Rough figures, taken from calculations and perturbed at random

With approximate r2SCAN, we obtain for migration of the Mn interstitial in corundum Al2O3 (q=+1) (remark: At the highest saddle the closed shell isn't the lowest electronic state; If the spin changes on the way, to 4 unpaired electrons, the barrier in r2SCAN could be as low as 2.69 eV; If the spin changes on the way, to 4 unpaired electrons, the barrier in HSE06 could be as low as 2.47 eV; If the spin changes on the way, to 2 unpaired electrons, the barrier in r2SCAN in the smaller cell could be as low as 3.43 eV) a (0 0 1) in-plane migration barrier of 4.45 eV.
Calculations on a complex of a Si atom occupying a Hf lattice site and a Si atom occupying a Hf lattice site (Si_Hf–Si_Hf) in monoclinic ordered Hf0.5Zr0.5O2 [Pc] (chemically ordered alloy) with approximate HSE06 (remark: some electrons of Si_Hf–Si_Hf(-2) may be the host's own) yield an E_b (> 0 is attractive) for Si_Hf^- + Si_Hf^- ⇌ (Si_Hf-Si_Hf)^2- of 1.04 eV.
With approximate HSE06, we obtain for a complex of a Si atom occupying a B lattice site and a C atom occupying a B lattice site (Si_B–C_B) in cubic BN [F-43m] an E_b (> 0 is attractive) for C_B^- + Si_B^+ ⇌ (C_B-Si_B)^0 of 2.2 eV.
Calculations on a complex of an O-site vacancy and a Zn atom occupying a Sn lattice site (V_O–Zn_Sn) in tetragonal rutile O2Sn with approximate HSE06 yield a (2+/+) charge transition level above the VBM of -0.02 eV.